Estimates for ideal, clean interfaces

surrogate r2SCAN+rVV10 predicts that PdSb$_{2}$ (111)/Ta$_{2}$GaC (0001) has an interface separation energy of 3.23 J/m2.

surrogate r2SCAN+rVV10 gives C2/m Sb2AsS2(20-1) on P-3m1 CaI2(0001) an interface separation energy of 0.21 J/m2.

surrogate r2SCAN+rVV10 gives Pmmn RuB2(110) on P63/mmc K3P(10-10) (remark: this method failed a lab check: work of separation) an interface separation energy of 0.9 J/m2.

surrogate r2SCAN+rVV10 predicts that Pm-3m ScPd3(111) on P63/mmc Al5C3N(0001) (remark: this method failed a lab check: work of separation) has an interface separation energy of 1.86 J/m2.

surrogate r2SCAN+rVV10 gives ErMg (111)/OsAl$_{2}$ (101) (remark: this method failed a lab check: work of separation) an interface separation energy of 3.22 J/m2.

surrogate r2SCAN+rVV10 gives FeAl$_{3}$Si$_{2}$ (100)/Ba$_{2}$BiSbO$_{6}$ (01$\bar{1}$2) (remark: this method failed a lab check: work of separation) an interface separation energy of 1.15 J/m2.

surrogate r2SCAN+rVV10 gives Cu$_{2}$CdSnS$_{4}$ (001)/Ba$_{2}$ZnO$_{3}$ (001) an interface separation energy of 0.72 J/m2.

surrogate r2SCAN+rVV10 gives Tb (0001)/LaZn$_{5}$ (0001) an interface separation energy of 2.94 J/m2.

surrogate r2SCAN+rVV10 predicts that VRh$_{3}$ (110)/Sr (0001) has an interface separation energy of 2.84 J/m2.

surrogate r2SCAN+rVV10 predicts that W$_{5}$Si$_{3}$ (100)/TiAl (101) has an interface separation energy of 3.05 J/m2.

surrogate r2SCAN+rVV10 predicts that Co (0001) on top of LaB$_{6}$ (111) (remark: this method has passed no lab check, and failed one on pairs that react) has a work of interfacial separation per unit area of 2.7 J/m2.

surrogate r2SCAN+rVV10 predicts that Sr (10$\bar{1}$0)/rhombohedral Al$_{2}$O$_{3}$ (0001) (remark: this method failed a lab check: work of separation) has an interface separation energy of 1.86 J/m2.

surrogate r2SCAN+rVV10 gives NdAlO$_{3}$ (10$\bar{1}$4)/ZrSe$_{3}$ (001) an interface separation energy of 0.52 J/m2.

surrogate r2SCAN+rVV10 predicts that Sr$_{2}$TiO$_{4}$ (001)/CaZnF$_{4}$ (001) has an interface separation energy of 0.98 J/m2.

surrogate r2SCAN+rVV10 predicts that CaMgC$_{2}$O$_{6}$ (10$\bar{1}$4)/AlNbO$_{4}$ (20$\bar{1}$) has an interface separation energy of 0.67 J/m2.

surrogate r2SCAN+rVV10 gives LuMg (111)/ZrSi (010) an interface separation energy of 2.21 J/m2.

surrogate r2SCAN+rVV10 predicts that Bi (0001) on top of diamond-type C (110) (remark: this method failed its lab check) has a work of interfacial separation per unit area of 1.95 J/m2.

surrogate r2SCAN+rVV10 predicts that P-421c Pd4Se(100) on I41md NbAs(001) has an interface separation energy of 4.38 J/m2.

surrogate r2SCAN+rVV10 gives Ag (110)/ThSe$_{2}$ (101) (remark: this method failed a lab check: work of separation) an interface separation energy of 0.86 J/m2.

surrogate r2SCAN+rVV10 gives Ti$_{5}$Si$_{3}$ (10$\bar{1}$0)/HfRu (110) an interface separation energy of 4.02 J/m2.

surrogate r2SCAN+rVV10 gives Al (100)/NdBO$_{3}$ (101) (remark: this method failed a lab check: work of separation) an interface separation energy of 0.74 J/m2.

surrogate r2SCAN+rVV10 predicts that Y$_{4}$C$_{5}$ (010)/NiSi$_{2}$ (111) has an interface separation energy of 3.19 J/m2.

surrogate r2SCAN+rVV10 gives Hf (0001) on top of Ca-ended CaTiO$_{3}$ (010) (remark: this method failed a lab check: a work of adhesion's change between two substrates) a work of interfacial separation per unit area of 1.56 J/m2.

surrogate r2SCAN+rVV10 gives LaGa$_{2}$ (0001)/rhombohedral Ga$_{2}$O$_{3}$ (10$\bar{1}$1) (remark: this method failed a lab check: work of separation) an interface separation energy of 2.98 J/m2.